A fitted model's guesses for materials that may not exist (not first-principles results)

1. monoclinic HgTe3Ru3Se4 [Cm, #8], interstitial Hg diffusion, ion charge: 2, path: the easiest: ML-HSE06 on a learned potential's paths activation barrier for hopping 0.48 eV
2. hexagonal La3CuSnSe7 [P63, #173], migration of the Cu vacancy, ion charge: 1, path: the easiest: ML-r2SCAN+rVV10 on a learned potential's paths activation barrier for hopping 0.65 eV
3. AgPb2Nb3O10 [Imm2], O migration by the vacancy mechanism, charge: -2, path: the easiest: ML-HSE06 on a learned potential's paths activation barrier for hopping 0.57 eV
4. KY2AgS4 [Cmcm], K migration by the interstitial mechanism, charge: 2, path: the easiest: ML-r2SCAN+rVV10 on a learned potential's paths activation barrier for hopping 0.52 eV
5. orthorhombic vanadium(IV) oxide [Pnma, #62], migration of the O vacancy, path: the easiest: ML-r2SCAN+U on a learned potential's paths activation barrier for hopping 0.41 eV
6. pyrochlore gadolinium hafnate, migration of the Gd vacancy, ion charge: 3, path: the easiest: ML-r2SCAN on a learned potential's paths activation barrier for hopping 2.83 eV
7. cubic red copper oxide [Pn-3m, #224], interstitial Cu diffusion, ion charge: 1, path: the easiest: ML-r2SCAN on a learned potential's paths activation barrier for hopping 0.24 eV
8. monoclinic RbCO2N5 [Cc, #9], migration of the O vacancy, ion charge: -2, path: the easiest: ML-HSE06 on a learned potential's paths activation barrier for hopping 0.85 eV
9. K2ThS3 [C2/m], Th migration by the vacancy mechanism, charge: 2, path: the easiest: ML-HSE06 on a learned potential's paths activation barrier for hopping 1.86 eV
10. monoclinic Na3Li2Zr3Ag3Sn2Se12 [P21/m, #11], migration of the Zr vacancy, ion charge: 1, path: the easiest: ML-HSE06 on a learned potential's paths activation barrier for hopping 1.45 eV
11. Ti3Ni12Au [C2], Ni migration by the vacancy mechanism, path: the easiest: ML-r2SCAN on a learned potential's paths activation barrier for hopping 1.04 eV
12. CaZrSiO5 [C2/c], O migration by the vacancy mechanism, charge: -2, path: the easiest: ML-r2SCAN on a learned potential's paths activation barrier for hopping 0.62 eV
13. Zn2Ti3O8 [Pc], O migration by the vacancy mechanism, charge: -2, path: the easiest: ML-r2SCAN on a learned potential's paths activation barrier for hopping 0.84 eV
14. monoclinic Ni6C5O [C2/m, #12], interstitial O diffusion, path: the easiest: ML-r2SCAN on a learned potential's paths activation barrier for hopping 0.99 eV
15. cubic Pd17Se15 [Pm-3m, #221], migration of the Pd vacancy, path: the easiest: ML-r2SCAN on a learned potential's paths activation barrier for hopping 0.98 eV
16. Ra3Bi4O12 [Cmmm], O migration by the vacancy mechanism, path: the easiest: ML-r2SCAN on a learned potential's paths activation barrier for hopping 0.83 eV
17. orthorhombic Li3SbSe4 [Immm, #71], migration of the Li vacancy, path: the easiest: ML-r2SCAN on a learned potential's paths activation barrier for hopping 0.33 eV
18. tetragonal Ho8Be7Si8B [P4/mmm, #123], interstitial Si diffusion, path: the easiest: ML-r2SCAN on a learned potential's paths activation barrier for hopping 0.78 eV
19. orthorhombic PbBiF7 [Immm, #71], migration of the Pb vacancy, ion charge: 2, path: the easiest: ML-r2SCAN on a learned potential's paths activation barrier for hopping 2.04 eV
20. monoclinic Sr4Be7Cd7Bi2Te15 [Cm, #8], interstitial Te diffusion, path: the easiest: ML-r2SCAN on a learned potential's paths activation barrier for hopping 0.38 eV
21. triclinic MgC2O5 [P-1, #2], migration of the Mg vacancy, ion charge: 2, path: the easiest: ML-HSE06 on a learned potential's paths activation barrier for hopping 1.83 eV
22. monoclinic Sr2Mg(OH)6 [P21/c, #14], interstitial Sr diffusion, ion charge: 3, path: the easiest: ML-HSE06 on a learned potential's paths activation barrier for hopping 1.05 eV
23. tetragonal barium sulphate [I41/a, #88], interstitial Ba diffusion, ion charge: 2, path: the easiest: ML-HSE06 on a learned potential's paths activation barrier for hopping 0.69 eV
24. monoclinic AgIrN2 [P21/c, #14], migration of the Ag vacancy, path: the easiest: ML-HSE06 on a learned potential's paths activation barrier for hopping 0.70 eV
25. gold, migration of the Au vacancy, path: the easiest: ML-r2SCAN on a learned potential's paths activation barrier for hopping 0.54 eV
26. ZrPdGe [F-43m], Ge migration by the interstitial mechanism, path: the easiest: ML-r2SCAN on a learned potential's paths activation barrier for hopping 1.28 eV
27. trigonal ditantalum carbide [P-3m1, #164], migration of the Ta vacancy, path: the easiest: ML-r2SCAN on a learned potential's paths activation barrier for hopping 3.14 eV
28. Pd [Fm-3m], Pd migration by the vacancy mechanism, path: the easiest: ML-r2SCAN on a learned potential's paths activation barrier for hopping 0.98 eV
29. monoclinic Cu3Ga2(SeO3)6 [P21/c, #14], migration of the O vacancy, ion charge: -2, path: the easiest: ML-HSE06 on a learned potential's paths activation barrier for hopping 0.80 eV
30. rhombohedral Bi2Te2O [R-3m, #166], migration of the O vacancy, ion charge: -2, path: the easiest: ML-r2SCAN+rVV10 on a learned potential's paths activation barrier for hopping 1.01 eV
31. rhombohedral Nd3YO6 [R-3, #148], interstitial O diffusion, ion charge: -2, path: the easiest: ML-r2SCAN on a learned potential's paths activation barrier for hopping 1.18 eV
32. hexagonal InAlO3 [P63/mmc, #194], migration of the In vacancy, ion charge: 3, path: the easiest: ML-r2SCAN on a learned potential's paths activation barrier for hopping 2.49 eV